Output of a DFT surrogate for real and hypothetical materials

We ran ML-r2SCAN on InNbO3 (P-1) (at 300 K) and found that its κ_L (isotopically pure) is 1.7 W/mK.